Surrogate-model predictions

Q: What does ML-estimated r²SCAN+rVV10 give for a film of orthorhombic WTe2 (001) on cubic ThGe (100)?
A: The W_sep is 0.76 J/m^2.

Q: What does ML-estimated r²SCAN+rVV10 give for a film of rhombohedral Bi (0001) on tetragonal CuAl2 (101)?
A: The W_sep is 0.76 J/m^2.

Task: estimate the ML-estimated r²SCAN+rVV10 result for a film of hexagonal ZrTe (10-11) on trigonal PdTe2 (0001).
Answer: W_sep 1.93 J/m^2

Q: What does ML-estimated r²SCAN+rVV10 give for a film of tetragonal Ba2SnO4 (001) on hexagonal MoSe2 (0001)?
A: The W_sep is 0.41 J/m^2.

Task: estimate the ML-estimated r²SCAN+rVV10 result for P63/mmc Nb4AlC3(0001) on Pm-3m HoMg(100).
Answer: W_sep 3.02 J/m^2

Task: estimate the ML-estimated r²SCAN+rVV10 result for Pb(111) on Ta-ended TaN(10−12) (tungsten carbide structure) (remark: this method has passed no lab check, and failed one on pairs that react).
Answer: W_sep 2.49 J/m^2

Task: estimate the ML-estimated r²SCAN+rVV10 result for a film of orthorhombic RuAl2 (001) on orthorhombic SrSi6N8 (010).
Answer: W_sep 2.32 J/m^2

Task: estimate the ML-estimated r²SCAN+rVV10 result for a film of trigonal SrMg2Bi2 (10-11) on hexagonal BN (0001).
Answer: W_sep 0.29 J/m^2

Q: What does ML-estimated r²SCAN+rVV10 give for a film of hexagonal Lu (0001) on trigonal BaZnO2 (10-10) (remark: this method failed a lab check: work of separation)?
A: The W_sep is 3.51 J/m^2.

Q: What does ML-estimated r²SCAN+rVV10 give for P-6m2 MoP(10-10) on R-3c GaF3(01-12) (remark: this method failed a lab check: work of separation)?
A: The W_sep is 0.42 J/m^2.

Task: estimate the ML-estimated r²SCAN+rVV10 result for a film of monoclinic Ti8Se3 (20-1) on cubic Al (110).
Answer: W_sep 3.52 J/m^2

Q: What does ML-estimated r²SCAN+rVV10 give for P2/c ZnWO4(010) on I-42d CuGaSe2(101)?
A: The W_sep is 0.48 J/m^2.

Q: What does ML-estimated r²SCAN+rVV10 give for Fm-3m YN(100) on Fm-3m LiBr(100)?
A: The W_sep is 0.41 J/m^2.

Task: estimate the ML-estimated r²SCAN+rVV10 result for a film of cubic CuAu3 (100) on hexagonal Tc (0001).
Answer: W_sep 3.82 J/m^2

Task: estimate the ML-estimated r²SCAN+rVV10 result for a film of tetragonal TaNi2 (001) on monoclinic As2Te3 (001) (remark: this method failed a lab check: work of separation).
Answer: W_sep 2.51 J/m^2

Task: estimate the ML-estimated r²SCAN+rVV10 result for a film of cubic YIr2 (110) on cubic InAs (110) (remark: this method failed a lab check: work of separation).
Answer: W_sep 2.4 J/m^2

Task: estimate the ML-estimated r²SCAN+rVV10 result for a film of tetragonal ZrSiSe (001) on tetragonal TiAlN2 (001) [rock salt (100)].
Answer: W_sep 1.19 J/m^2

Task: estimate the ML-estimated r²SCAN+rVV10 result for Pm-3m TmAu(111) on Fm-3m ThN(100).
Answer: W_sep 1.99 J/m^2

Q: What does ML-estimated r²SCAN+rVV10 give for a film of cubic Cu3Au (100) on monoclinic CoGe (100)?
A: The W_sep is 2.91 J/m^2.

Task: estimate the ML-estimated r²SCAN+rVV10 result for Mg (0001) in contact with ZrO2 (101) (tetragonal zirconia structure) (remark: this method failed a lab check: a work of adhesion's change between two substrates).
Answer: W_sep 0.75 J/m^2

Task: estimate the ML-estimated r²SCAN+rVV10 result for Tl (0001) in contact with TaSi2 (0001) (C40 type) (remark: this method has passed no lab check, and failed one on pairs that react).
Answer: W_sep 1.53 J/m^2

Q: What does ML-estimated r²SCAN+rVV10 give for a film of hexagonal Ti (0001) on cubic Mo3Ge (111)?
A: The W_sep is 4.99 J/m^2.

Task: estimate the ML-estimated r²SCAN+rVV10 result for Pm-3m NbO(100) on P213 CoSi(100).
Answer: W_sep 4.34 J/m^2

Task: estimate the ML-estimated r²SCAN+rVV10 result for a film of orthorhombic PtSi (011) on tetragonal HfO2 (001) (remark: this method failed a lab check: work of separation).
Answer: W_sep 1.42 J/m^2